Output of a DFT surrogate for known or invented materials (not simulated directly):

With ML-r²SCAN shifted to the HSE06 gap, we obtain for Be₁₅MnS₁₆ (I4̄3m) an onset of direct absorption at 1 per μm of 4.68 eV.
Calculations on Ca₂Pd₂Co (Immm) with ML-r2SCAN yield a permittivity at 633 nm (ε1) of -2.8.
Calculations on CaScSb (I4/mmm) with ML-r²SCAN+rVV10 yield a highest phonon frequency of 255 cm-1.
With ML-r2SCAN, we obtain for LaIrNi₂B (P4/mmm) a reflectance (dip in reflectance) of 44.6 %.
With ML-r2SCAN, we obtain for TaFeGe (Pnma) a permittivity at 633 nm (ε1) of 3.7.
Calculations on Li₃MgScTe₄ (P4̄3m) (for T = 300 K) with ML-r2SCAN yield a frequency below which heat is carried (90%) of 59.2 cm-1.
Calculations on SrCaLa6LuTi20Cu7 (Cm) with ML-r2SCAN yield a mean field temperature of 155 K.
With ML-r2SCAN, we obtain for LaYMn₄Ge₄ (P4/mmm) a hydrostatic bulk modulus of 82 GPa.
With ML-r2SCAN, we obtain for Ba₁₄ZnSb (P6̄m2) a permittivity at 633 nm (ε1) of -3.7.
Calculations on Rh2GaSi3 (C2221) with ML-r2SCAN yield a least unscreened plasma energy over polarisations of 2.62 eV.
Calculations on Ni₂GaSbO₆ (R3) (for T = 300 K) with ML-r2SCAN yield a tunnelling percent of conductivity of 1.9.
With ML-r²SCAN+rVV10 and r²SCAN, we obtain for ordered AlZn₀.₆Cd₀.₄BiTe (R3m) a largest longitudinal e of 0.11 C/m².